Estimates, from a fitted model

The ML-estimated work function of La₀.₀₈Ce₀.₉₂B₆.₀₉ has a value of 2.92 eV.